Estimated by a model fitted to DFT

{"compound": "IGZO", "space_group": "#10", "system": "(Mg_Ga + Ge_In) complex, ordered alloy", "method": "ML-hybrid DFT (HSE06)", "pair binding energy for neutral defects (isolated defects minus complex) [eV]": 2.97}
{"compound": "baddeleyite (zirconium dioxide)", "system": "(Mg_Zr + Ba_Zr) complex", "method": "ML-hybrid DFT (HSE06)", "pair binding energy for neutral defects (isolated defects minus complex) [eV]": 1.62}
{"compound": "monoclinic hafnia", "space_group": "#14", "system": "(S_O + B_Hf) complex", "method": "surrogate hybrid DFT (HSE06)", "pair binding energy for B_Hf⁻ + S_O²⁺ ⇌ (B_Hf-S_O)⁺ (isolated defects minus complex) [eV]": 3.08}
{"compound": "α-quartz silica", "system": "(O_i + Mg_Si) complex", "method": "surrogate hybrid DFT (HSE06)", "pair binding energy for neutral defects (isolated defects minus complex) [eV]": 2.5}